Task: estimate the ML model of the study of a defect (r2SCAN, against HSE06's band edges, with one trapped carrier's self-interaction removed) result for interstitial Al in CaGaTaO5 (C2/c) (remark: further charges may be stable).
Answer: defect's formation energy in mid-gap, under the growth that favours it 0.13 eV

Task: estimate the ML model of the study of a defect (r2SCAN, against HSE06's band edges) result for interstitial Au in CuAlO2 (R-3m) (remark: further charges may be stable).
Answer: defect's formation energy in mid-gap, under the growth that favours it 5.54 eV

Task: estimate the ML model of the study of a defect (r2SCAN, against HSE06's band edges) result for an interstitial hydrogen atom in Ac₃AlO₆ (Cmc2₁, no. 36) (remark: further charges may be stable).
Answer: defect's formation energy in mid-gap, under the growth that favours it 0.67 eV

Task: estimate the ML-r2SCAN with HSE06 band edges result for S vacancy in LiHgPS4 (I-4) (in the growth that favours it most) (remark: further charges may be stable).
Answer: formation energy with Fermi level in mid gap 1.28 eV